# Properties predicted by machine learning for possibly hypothetical materials (not calculations)

Al1 Mg1 Pd1 Rh1 (space group F-43m) | ML-r²SCAN | unscreened plasma frequency: 5.9 eV
MgIn2SnSb4 (space group I-42m) | ML-r2SCAN+rVV10, quasi-harmonic to first order | average linear CTE at 300 K (r2SCAN): 5 ppm/°C
Ba15Sr14Sn21Pt10 (space group Ima2), Pt migration by the interstitial mechanism, path: the easiest | ML-r2SCAN on a learned potential's paths | diffusion barrier: 1.0 eV
YOF (space group R-3m) | ML-r2SCANh | static k value: 12
Ca1 Mg2 Sb2 (space group P-3m1), point defect V(Mg), optimal growth conditions for forming the defect | ML-r2SCAN+rVV10 with HSE06 band edges (remark: further charges may be stable) | defect formation enthalpy with the Fermi energy at midgap: 0.7 eV
F2 Fe1 O3 W1 (space group Cmcm), (132) face | ML-r2SCAN+U | ionization potential: 5.8 eV
O24 Pd1 Pt2 Zn18 (space group P-1) | ML-r²SCAN | isotropic average of the lattice thermal conductivity tensor at 300 K without isotopic disorder (phonon Boltzmann equation, r2SCAN meta-GGA): 7 W/m·K
YMg2Na4In (space group P312) | ML-r²SCAN | G-modulus: 10 GPa
Cu2 Pb1 S4 Zn1 (space group P21/c) | ML-HSE06 with spin-orbit coupling where it matters, averaged at 300 K, over all directions | average hole effective mass (HSE06): 0.9 m_e
amorphous Te-Sb-As-Se (26 at.% Sb, 23 at.% As and 22 at.% Se, balance Te) | ML-r2SCAN+rVV10 (remark: a learned potential made the glass) | ΔE_form: 0.0 eV/atom
C1 Sr1 Ti1 (space group P4/nmm) | ML-r²SCAN | ΔHf: -0.4 eV/atom
In2 Sb3 Sc1 (space group I-4m2), point defect Sb(Sc) | ML-DD-RSH-CAM (remark: further charges may be stable) | (+1/0) level relative to the valence band maximum: 0.5 eV